formula  symmetry  system  method  remark  result
AgAl5S8  P-42m  -  ML-r2SCAN+rVV10  -  CBM effective mass 0.6 m₀
SmSn2O3Cl  P4/nmm  neutral O vacancy, O-rich  ML-r2SCAN+rVV10  -  ΔE_f 4.9 eV
Y2RuRh  P4/mmm  (100)-oriented surface  ML-DFT-r2SCAN  -  work function Φ 3.5 eV
Te3Br8Cl4O3  P-1  -  ML-r2SCAN+rVV10  without LO-TO splitting  highest-frequency Γ mode without LO–TO splitting 788 cm-1
Y2NBr2Cl  C2/m  -  ML-DFT-r2SCAN  -  incompressibility 22 GPa
ruthenium containing dissolved rhodium at 600 kelvin  -  -  ML-DFT-r2SCAN  -  Gibbs energy of GB segregation -0.2 eV
ZnMo3  Immm  (112)-oriented surface  an ML model of the study of adsorption in HSE06+D4 (starting from r2SCAN's structures)  -  energy of adsorption of hydrogen from D4-corrected HSE06 -1.1 eV
Sc2AuN3  P3m1  -  ML-DFT-r2SCAN  -  enthalpy of formation -1.1 eV atom⁻¹
InBiO3  R3  -  ML-DFT-r2SCAN  -  average LTC at 300 K excluding isotope scattering, from r2SCAN Boltzmann transport calculations 3 W/(m K)
NiAl(110) on C-terminated MoC(0001)  -  -  ML-r2SCAN+rVV10  this method failed a lab check  interfacial cleavage energy 5.2 J m⁻²
HfMoSi  Pnma  (210)-oriented surface  an ML model of the study of adsorption in HSE06+D4 (starting from r2SCAN's structures)  -  energy of adsorption of hydrogen from D4-corrected HSE06 -1.3 eV
BaZr4(PO4)6  R-3  K_{Ba} center  ML-r2SCAN with HSE06 band edges  further charges may be stable  (0/-1) CTL above the VBM 1.5 eV